Estimates for ideal, clean interfaces

surrogate r²SCAN+rVV10 predicts that W2B(001) grown on Gd3BiO3(100) (remark: this method failed a lab check: work of separation) has a work per unit area to separate the interface into two free surfaces of 3.13 J m⁻².
surrogate r²SCAN+rVV10 gives WB2(10-12) grown on Ag2F(10-10) a work per unit area to separate the interface into two free surfaces of 2.16 J m⁻².
surrogate r²SCAN+rVV10 gives Pd(110) grown on CsICl2(01-12) (remark: this method failed a lab check: work of separation) a work per unit area to separate the interface into two free surfaces of 1.23 J m⁻².
surrogate r²SCAN+rVV10 predicts that PdCoO2(01-12) grown on Bi2O2Te(103) (remark: this method failed a lab check: work of separation) has a work per unit area to separate the interface into two free surfaces of 1.09 J m⁻².
surrogate r²SCAN+rVV10 predicts that Ti2O(0001) grown on VN(100) has a work per unit area to separate the interface into two free surfaces of 4.31 J m⁻².
surrogate r²SCAN+rVV10 gives AgInSe2(101) grown on HfPdSn(110) a work per unit area to separate the interface into two free surfaces of 1.74 J m⁻².
surrogate r²SCAN+rVV10 predicts that Zr3O(0001) grown on Cu3Al(001) has a work per unit area to separate the interface into two free surfaces of 3.66 J m⁻².
surrogate r²SCAN+rVV10 gives V(110) on Sr-ended SrZrO3(010) (orthorhombic perovskite structure) (remark: this method failed a lab check: a work of adhesion's change between two substrates) a reversible work per unit area to separate the interface into two free surfaces of 1.47 J m⁻².